Estimated by a model fitted to DFT

I4/mmm TiGa3(101) on Fm-3m Pd(111); surrogate r2SCAN+rVV10; work of separation 4.1 J/m²
LiPd(10-11) grown on WSe2(0001); surrogate r2SCAN+rVV10 (remark: this method failed a lab check: work of separation); work of separation 1 J/m²
CuAu(101) coating on BaO-ended BaTiO3(001) (cubic perovskite structure); surrogate r2SCAN+rVV10 (remark: this method failed a lab check: a work of adhesion's change between two substrates); work of separation 0.7 J/m²
Pm-3m ZrRh3(100) on Pnma SrSnO3(001); surrogate r2SCAN+rVV10 (remark: this method failed a lab check: work of separation); work of separation 2.7 J/m²